{"formula": "amorphous Si89Y11 oxynitride with 37% N", "xc": "ML-DFT-r2SCAN", "remark": "a learned potential made the glass", "form. energy [eV per atom]": -2.22}
{"formula": "amorphous As13Ge15Sb10Se3Te59", "xc": "ML-r²SCAN+D3", "remark": "a learned potential made the glass", "form. energy [eV per atom]": 0.06}
{"formula": "amorphous Si0.9Mg0.1O1.9", "xc": "ML-DFT-r2SCAN", "remark": "a learned potential made the glass", "form. energy [eV per atom]": -2.91}
{"formula": "amorphous SiTaAlOxNy (Si:Ta:Al = 63:25:12, O:N = 78:22)", "xc": "ML-DFT-r2SCAN", "remark": "a learned potential made the glass", "form. energy [eV per atom]": -2.44}
{"formula": "amorphous As45Ge23S22Si10", "xc": "ML-r²SCAN+D3", "remark": "a learned potential made the glass", "form. energy [eV per atom]": -0.09}
{"formula": "amorphous Al70Si26Y4 oxide", "xc": "ML-DFT-r2SCAN", "remark": "a learned potential made the glass", "form. energy [eV per atom]": -3.10}
{"formula": "amorphous SiScOxNy (Si:Sc = 87:13, O:N = 82:18)", "xc": "ML-DFT-r2SCAN", "remark": "a learned potential made the glass", "form. energy [eV per atom]": -2.60}
{"formula": "amorphous Ge28S62Se10", "xc": "ML-r²SCAN+D3", "remark": "a learned potential made the glass", "form. energy [eV per atom]": -0.22}
{"formula": "amorphous As6Ge22S8Sn9Te55", "xc": "ML-r²SCAN+D3", "remark": "a learned potential made the glass", "form. energy [eV per atom]": -0.01}
{"formula": "amorphous As66Sb14Te20", "xc": "ML-r²SCAN+D3", "remark": "a learned potential made the glass", "form. energy [eV per atom]": 0.09}
{"formula": "amorphous Sb24Si17Te47Se12", "xc": "ML-r²SCAN+D3", "remark": "a learned potential made the glass", "form. energy [eV per atom]": -0.04}
{"formula": "amorphous Si64Ta19Al17 oxynitride with 15% N", "xc": "ML-DFT-r2SCAN", "remark": "a learned potential made the glass", "form. energy [eV per atom]": -2.60}
{"formula": "amorphous As9Ge18Se41Si32", "xc": "ML-r²SCAN+D3", "remark": "a learned potential made the glass", "form. energy [eV per atom]": -0.17}
{"formula": "amorphous Ga17Ge42S27Se14", "xc": "ML-r²SCAN+D3", "remark": "a learned potential made the glass", "form. energy [eV per atom]": -0.23}
{"formula": "amorphous Al13S18Sb45Se24", "xc": "ML-r²SCAN+D3", "remark": "a learned potential made the glass", "form. energy [eV per atom]": -0.35}
{"formula": "amorphous Si57La43 oxynitride with 10% N", "xc": "ML-DFT-r2SCAN", "remark": "a learned potential made the glass", "form. energy [eV per atom]": -3.10}